solid solution of antimony in copper at a temperature of 850 K
functional: ML-DFT (r2SCAN)
free energy of segregation to grain boundaries: -0.71 eV

solid solution of calcium in copper at a temperature of 450 K
functional: ML-DFT (r2SCAN)
free energy of segregation to grain boundaries: -1.41 eV